Properties predicted by machine learning (not simulated directly).

When Ti2B4C(021) surface (space group Pbam) is calculated with an ML model of the study of adsorption in HSE06 (starting from r2SCAN's structures), the adsorption energy of H by HSE06 is -1.01 eV.